Calculated results with some random noise added

Crystal & Symmetry & Case & Functional & Remark & Result \\
\hline
wurtzite GaN & - & complex of Mn in place of one Ga atom and a Be interstitial & approximate HSE06 & - & fixed-charge binding energy for Mn_Ga(+1) + Be_i(+2) → Mn_Ga–Be_i(+3) -0.22 eV \\
HfZrO4 & Pc & Ta in place of one Hf atom, an ordered alloy & approximate HSE06 & some electrons of Ta_Hf(-3) may be the host's own; some electrons of Ta_Hf(-4) may be the host's own & ε(-3/-4) referenced to the valence band edge 5.9 eV \\
wurtzite AlN & - & S on N's site next to S on N's site & approximate HSE06 & at or just beyond a band edge in HSE06 & E_C − ε(-1/-2) -0.06 eV \\
zircon, ZrSiO4 & - & complex of an O vacancy and a vacancy on the Zr site & approximate HSE06 & - & (0/-2) level measured from the valence band maximum 1.67 eV \\